ML estimates for possibly hypothetical materials (not first-principles results).

Cu3InPt4Y8Zn4 (P2_1/m, no. 11) | ML-r2SCAN | E_coh (SOC): 4.38 eV atom⁻¹
BaMg2O8V2 (R-3, no. 148) | ML-r2SCAN | Pugh's ratio B/G: 1.54